| Formula | Space group | System | Theory | Remark | Transition level above valence band (0/-1) [eV] |
|---|---|---|---|---|---|
| SrAu2SnSe4 | I222 | Al on Sn's site | ML-HSE06 | further charges may be stable | 0.02 |
| Ca5Mg5Te2S8 | I4/mmm | Li on Ca's site | ML-HSE06 | further charges may be stable | 0.09 |
| monoclinic BiSb3Te6 | Cm, no. 8 | N-for-Te substitution | ML-HSE06 | further charges may be stable | 0.00 |
| rhombohedral Li2Ca(CO3)2 | R-3, no. 148 | C vacancy | ML-r2SCAN with HSE06 band edges | further charges may be stable | 3.28 |